Estimates, from a fitted model

# ML-estimated volume per atom V₀ [Å³]
MgCdH4C4O10: 10.8
Na$_2$ZrTi$_3$P$_2$O$_{14}$: 12.5
Eu$_{0.9}$SZn$_{0.1}$: 26
Co$_{0.973}$Ag$_{0.027}$Cl (cobalt silver chloride): 19.1
Na$_3$Cr$_2$Mo$_5$O$_{16}$ (sodium chromium molybdenum oxide): 11.4
Cd$_2$H$_{18}$C$_3$I$_7$N$_9$: 16.8
BaRbCrClO$_4$: 20
Na$_2$Pr$_3$Mn$_3$Co$_4$O$_{17}$: 10.7
Y-Tb compound Y$_2$Tb: 33
NaHCoSO$_5$: 10.7
Nb$_2$PO$_{10}$: 16.4
LuTe$_{11}$W: 32
Dy$_3$Si$_3$S$_{10}$F: 21
RbNbO(AsO$_4$)Br: 18.7
CuGeS$_7$As$_7$Cl: 25
BaSrCrSnO$_6$: 13.0
monoclinic B$_5$H$_3$ClNSe (P2$_1$/c): 13.1
KInCl$_4$ (potassium indium chloride): 30
CuBrC$_5$O$_5$: 15.4
CsAgCS$_3$: 26
CsPrSrTe$_3$ (cesium praseodymium strontium telluride): 41
RbBa$_2$Ta$_3$O$_{10}$ (rubidium barium tantalum oxide): 15.0
Cc Na2Cd(GeO3)2: 13.9
Cs$_2$Ca$_3$Si$_8$N$_8$O$_8$: 13.3